Rough figures, taken from calculations and perturbed at random

Task: estimate the approximate r2SCAN result for Ga migration by the interstitial mechanism in SiO2 (P3221) (α-quartz, charge +1).
Answer: kinetic barrier to long-range diffusion (along [0 0 1]) 0.66 eV

Q: What does approximate r2SCAN give for Pt interstitial with charge 0 in ZnS (zinc-blende)?
A: The migration barrier (in all three dimensions) is 1.23 eV.

Task: estimate the approximate HSE06 result for a nearest-neighbor pair of Mg on the C site and As on the C site in C (Fd-3m).
Answer: complex binding energy for total charge +1 2.55 eV

Task: estimate the approximate HSE06 result for a vacancy on the O sublattice in the first coordination shell of H at an interstitial site in hafnon, HfSiO4 (remark: the atom fills the vacancy).
Answer: ε(+1/-1) above the valence band maximum 5.4 eV